Output of a DFT surrogate for possibly hypothetical materials (not simulated directly).

ML-r²SCAN+rVV10 gives Pb(111) on OsO2(110) (rutile structure) (remark: this method failed a lab check) a work of separation of 1.5 J/m².
ML-DFT (r2SCAN) gives Ba2Sc3Se3S2 in #12 a bulk modulus of 65 GPa.